Approximate values: calculated results with some random noise added.

System: Ge2As2Te5(0001) grown on SrF2(111); functional: approximate r2SCAN+rVV10 with HSE06 band edges; conduction band step from SrF2 to Ge2As2Te5: -4.24 eV.
The approximate r2SCAN meta-GGA number for the E(impurity in Si0.75Ge0.25) − E(impurity in Si) of Li (interstitial) at the boundary between the Si0.75Ge0.25 layer and the underlying Si(110) (incorporated dose: 1.19x10^14 at/cm2) (remark: the alloy is an ordered stand-in) is about 0.01 eV.
Approximate r2SCAN meta-GGA interfacial segregation energy relative to bulk In0.25Ga0.75N for In0.25Ga0.75N on (0001) GaN with As substitution for N at the interface (incorporated dose: 0.71x10^14 at/cm2): -0.07 eV.
Next is vacancy-mediated Pt diffusion on the Nb sublattice in bcc Nb, where approximate r2SCAN meta-GGA puts the maximum E_saddle among steps that move the dopant at about 1.54 eV.
For Se in place of N at the interface of In0.25Ga0.75N on GaN(0001) (2.85×10¹⁴ per cm²), we find the approximate r2SCAN meta-GGA interfacial segregation energy relative to bulk In0.25Ga0.75N to be about -0.1 eV.
The E_bind (positive if bound) for neutral defects for the N–N complex (N(i)–N(C)) in 4H-SiC (#186) (remark: N_i can rearrange into a lower defect), according to approximate HSE06 hybrid DFT, is 2.9 eV.
We report the approximate r2SCAN meta-GGA transition level ε(0/−1) measured from the VBM for the La–F complex (La(Hf)–F(O)) in HfZrO4 (#7, atomically ordered alloy) as about 4.25 eV.
For monolayer PbI2 on PdTe2, the unrelaxed work of separation W_sep at the approximate r2SCAN+rVV10 level of theory is 0.22 J m-2.
For the Si–P complex (Si(Hf)–P(Si)) in hafnon (HfSiO4) (remark: P_Si–Si_Hf(-4) may not be converged; the host may rearrange around P_Si–Si_Hf(-4)), approximate HSE06 hybrid DFT gives the metastable transition level ε(−3/−4) measured down from the CBM as about 1.2 eV.
Based on approximate HSE06 hybrid DFT, the E_bind (positive if bound) for neutral defects for the O–Ge complex (O(N)–Ge(Al)) in wurtzite AlN (#186) is estimated at 3.00 eV.
Approximate HSE06 with spin–orbit coupling puts the valence band step from GaAs to AlAs0.9375Sb0.0625 for the junction between AlAsSb (Sb fraction 0.0625) and GaAs, strained to GaAs (001) at about -0.3 eV.
[approximate r2SCAN meta-GGA] The E_m (3D) for migration of the Ag interstitial in diamond-cubic C (singly positive) is about 3.97 eV.
Question: For Y2SiO5(20-1) grown on Nb2O5(001), what is the valence band step from Nb2O5 to Y2SiO5 in approximate r2SCAN+rVV10 with HSE06 band edges? Answer: about -0.2 eV.
